Approximate values from a learned model for possibly hypothetical materials.

With ML-r2SCAN, we obtain for Hf3GaC (Cmcm) a formation energy from the elements of -0.77 eV per atom.
Calculations on Ce6CrSi2S14 (P1) with ML-HSE06 yield an estimated band gap of 2.00 eV.
With ML-RPBE, we obtain for the (0 1 0) La5Rh6In11 surface (Cmmm) an adsorption energy of atomic nitrogen at the GGA-RPBE level of -0.34 eV.
Calculations on the (1 0 -1) Ca2GaSbO6 surface (P21/c) (from the bulk band edges) with ML-r2SCAN+U yield an IP of 7.07 eV.
With ML-r2SCAN with hybrid band edges, we obtain for a-GeO/tungsten diselenide monolayer (remark: a learned potential made the glass; this method failed a lab check) a conduction-edge offset (GeO minus WSe2) of 0.88 eV.
With ML-r2SCAN+rVV10, we obtain for amorphous Bi22As11Te67 (remark: a learned potential made the glass) an energy of formation from the elements of 0.00 eV per atom.
With ML-r2SCAN+U, we obtain for InRhF4 (C2/c) (at 300 kelvin) an isotope-pure lattice thermal conductivity (LTC) of 1.37 W/mK.
Calculations on amorphous hafnium magnesium aluminum zirconium oxide (Mg/(Hf+Mg+Al+Zr) = 0.31, Al/(Hf+Mg+Al+Zr) = 0.17, Zr/(Hf+Mg+Al+Zr) = 0.12) with ML-r2SCAN with HSE06's shift (remark: a learned potential made the glass; this method failed a lab check) yield an estimated optical band gap Eg from the Tauc plot of 5.55 eV.